Estimated by a model fitted to DFT

zinc-blende gallium arsenide (F-43m, cubic), v_Ga-mediated C_Ga diffusion, charge state -2 by estimated HSE => migration barrier 2.98 eV
α-quartz silica (P3221, trigonal), defect pair of a N atom occupying an O lattice site and an As atom occupying an O lattice site by surrogate HSE (remark: shallow levels aren't counted) => double donor level (2+/1+) above Ev 1.68 eV
bulk 2H-tungsten disulfide (P63/mmc, hexagonal), diffusion of interstitial Si, charge state +2 by ML-predicted r²SCAN => migration barrier 1.28 eV
Cu2O (copper(I) oxide) (Pn-3m, cubic), defect pair of a Si atom occupying an O lattice site and a La atom occupying a Cu lattice site by surrogate HSE (remark: shallow levels aren't counted) => double donor level (2+/1+) above Ev 1.31 eV
2H-tungsten diselenide, defect pair of a missing W atom and a La atom occupying a W lattice site by surrogate HSE => pairing energy (La_W¹⁺ + v_W⁰ → (La_W-v_W)¹⁺, > 0 is attractive) 2.51 eV
fluorite calcium fluoride, defect pair of the Co interstitial and a Ca-on-F antisite defect by ML-estimated HSE (remark: shallow levels aren't counted) => transition level (6+/5+) below Ec 7.86 eV
α-quartz germania (P3121, trigonal), diffusion of interstitial Mo, charge state 0 by ML-estimated HSE => migration barrier 1.46 eV
beta-Si3N4 (P63/m), Be on Si's site next to Ca on Si's site by estimated HSE (remark: shallow levels aren't counted) => double acceptor level (1-/2-) above Ev 1.88 eV
4H-silicon carbide (P63mc, hexagonal), defect pair of a Pt atom occupying a C lattice site and a Ga atom occupying a Si lattice site by ML-HSE (remark: shallow levels aren't counted) => acceptor ionization energy (0/1-) 2.16 eV
2H-molybdenum disulphide, defect pair of an Al atom occupying a Mo lattice site and an Al atom occupying a Mo lattice site by ML-predicted HSE (remark: shallow levels aren't counted) => transition level (3-/4-) above Ev 1.19 eV
HfSiO4 (I41/amd), Nb on Si's site next to Re on Si's site by ML-predicted HSE (remark: shallow levels aren't counted) => transition level (4+/3+) above Ev 1.89 eV
anatase titanium dioxide (I41/amd, tetragonal), defect pair of the Fe interstitial and a missing Ti atom by estimated HSE (remark: shallow levels aren't counted) => triple donor level (3+/2+) above Ev 1.13 eV